At the ML-r2SCAN level, KGa2In in Fm-3m shows a real permittivity ε′ at 633 nm of -15.3.

At the ML-r2SCAN level, Sc3Si2GeW3C3 in P-6m2 shows a real permittivity ε′ at 633 nm of 2.4.

According to ML-r2SCAN, tetragonal NbPd3Sb4Sr2 in #115 has a real permittivity ε′ at 633 nm of 3.3.

At the ML-r2SCAN level, monoclinic Ca2Pt2Sr3 in #12 shows a real permittivity ε′ at 633 nm of -7.5.

According to ML-r2SCAN, NiPt6Au in P4/mmm has a real permittivity ε′ at 633 nm of -19.9.

According to ML-r2SCAN, orthorhombic Ca4LaPd in #71 has a real permittivity ε′ at 633 nm of -8.4.

At the ML-r2SCAN level, orthorhombic Al4AuY3 in #59 shows a real permittivity ε′ at 633 nm of -1.7.

At the ML-r2SCAN level, tetragonal Ir2PdRuZn6Zr6 in #99 shows a real permittivity ε′ at 633 nm of 4.1.

According to ML-r2SCAN, TiNi2In5 in I4/mmm has a real permittivity ε′ at 633 nm of 2.1.

At the ML-r2SCAN level, orthorhombic GePd2Y3 in #65 shows a real permittivity ε′ at 633 nm of -2.4.

At the ML-r2SCAN level, hexagonal NbPb3Ti5 in #193 shows a real permittivity ε′ at 633 nm of 2.5.

At the ML-r2SCAN level, cubic BaCu3Se3 in #223 shows a real permittivity ε′ at 633 nm of 5.0.